A fitted model's guesses for known or invented materials (not first-principles results).

When SrCuIn5 in I4/mmm is calculated with ML-r2SCAN, the G-modulus is 20 GPa.
We ran ML-r2SCAN+rVV10 on ordered K$_{2}$Te$_{0.75}$Se$_{2.25}$ in P4$_{3}$32, No. 212 (at T = 300 K) and found that its isotopically pure lattice thermal conductivity is 0.4 W/mK.
When AlTaO$_{4}$ (aluminum tantalate) in C222$_{1}$, No. 20 is calculated with ML-r2SCAN, the enthalpy of formation is -3.1 eV per atom.
We ran ML-r2SCAN on Ca2BeN2 in C2/m and found that its r2SCAN-BTE orientationally averaged lattice thermal conductivity at 300 K in the isotopically pure limit is 9 W/mK.